{"formula": "TaK2O3F", "sg": "I4mm", "xc": "ML-r²SCAN", "hole mass [m_e]": 1.62}
{"formula": "a-SrO-SiO2-Ta2O5 (molar ratio 47.5:39.5:13)", "xc": "an ML model of a learned potential", "density [g/cm³]": 4.72}
{"formula": "PaNi3PO8", "sg": "R-3m", "xc": "ML-r2SCAN+U and HSE06", "static permittivity": 11.8}
{"formula": "amorphous TiO2 on 4H-SiC", "xc": "ML-r2SCAN with hybrid band edges", "remark": "a learned potential made the glass; this method failed a lab check", "electron barrier [eV]": -0.44}